These calculated values have been blurred a little, so none is exact

compound	space group	case	theory	remark	binding energy for ($\mathrm{Zn_{Si}}$-$\mathrm{C_{i}}$)′′ from $\mathrm{Zn_{Si}}$′′ + $\mathrm{C_{i}}^{×}$ (isolated defects minus complex) [eV]
diamond cubic Si	Fd$\bar{3}$m	$\mathrm{C_{i}}$-$\mathrm{Zn_{Si}}$	approximate DFT-HSE06	Zn_Si–C_i can rearrange into a lower defect	0.81